Machine-learning estimates, not calculations

## monoclinic zirconium(IV) oxide (space group P21/c, #14), pair made of a sulfur substitutional on oxygen and a zirconium monovacancy (S_O–V_Zr)
ML-predicted DFT-HSE06 results
binding energy of the complex (S_O (q = +2) + V_Zr (q = 0) → (S_O-V_Zr) (q = +2), energy released on pairing): 6.29 eV

## bixbyite diindium trioxide (space group Ia-3, #206), pair made of a calcium substitutional on indium and an antimony substitutional on indium (Ca_In–Sb_In)
ML-predicted DFT-HSE06 results
binding energy of the complex (Ca_In (q = -1) + Sb_In (q = +2) → (Ca_In-Sb_In) (q = +1), energy released on pairing): 0.93 eV